These calculated values have been blurred a little, so none is exact.

Applied to BeP2(11-1) [C2/c] on HfS2(0001) [P-3m1], approximate r2SCAN+rVV10 with HSE06 band edges gives the VBO (BeP2 − HfS2) as about 0.80 eV.
The entry for Sr4P2O(101) [I4/mmm] on Ca2PI(0001) [R-3m] records the approximate r2SCAN+rVV10 with HSE06 band edges VBO (Sr4P2O − Ca2PI) as about 1.6 eV.
Within the approximate r2SCAN+rVV10 with HSE06 band edges approximation, the VBO (MgTa2O6 − HgCdTe2) for MgTa2O6(100) [P4_2/mnm] on HgCdTe2(001) [P-4m2] [zincblende (100)] takes the value about -3.37 eV.
The approximate r2SCAN+rVV10 with HSE06 band edges prediction for the VBO (BaSrTi2O6 − BiI3) of BaSrTi2O6(110) [I4mm] [perovskite (100)] on BiI3(01-12) [R-3] is -1.75 eV.
With exchange and correlation described by approximate r2SCAN+rVV10 with HSE06 band edges, the VBO (Ge2Sb2Te5 − RbLaS2) for P-3m1 Ge2Sb2Te5(0001) on R-3m RbLaS2(0001) is about -0.75 eV.
The approximate r2SCAN+rVV10 with HSE06 band edges result for the VBO (BN − SnF4) of F-43m BN(100) on I4/mmm SnF4(001) is 2.61 eV.
For reference, the approximate r2SCAN+rVV10 with HSE06 band edges VBO (RbNdS2 − MoS2) for R-3m RbNdS2(0001) on R3m MoS2(0001) (remark: 4f levels left out) is about 0.29 eV.
For HfO2(001) [P4_2/nmc] on Te(10-10) [P3_121], the VBO (HfO2 − Te) expected from approximate r2SCAN+rVV10 with HSE06 band edges is about -3.54 eV.
Method: approximate r2SCAN+rVV10 with HSE06 band edges; property: VBO (GeS − Si); structure: GeS(001) [Pnma] on Si(100) [Fd-3m]; value: 0.99 eV.
The table lists the approximate r2SCAN+rVV10 with HSE06 band edges VBO (InF3 − La2O3) for R-3c InF3(0001) on P-3m1 La2O3(0001) as about -4.24 eV.
Approximate r2SCAN+rVV10 with HSE06 band edges predicts the VBO (CaIn2P2 − Ge) for CaIn2P2(0001) [P6_3/mmc] on Ge(111) [Fd-3m] to be -0.4 eV.
For the VBO (Sm2O2Te − YPO4) of I4/mmm Sm2O2Te(101) on I41/amd YPO4(100) (remark: 4f levels left out), approximate r2SCAN+rVV10 with HSE06 band edges yields about 4.4 eV.
In this work, the VBO (Bi2In4S9 − Sr3P4) for Bi2In4S9(001) [P2_1/m] on Sr3P4(010) [Fdd2] at the approximate r2SCAN+rVV10 with HSE06 band edges level is about -1.23 eV.
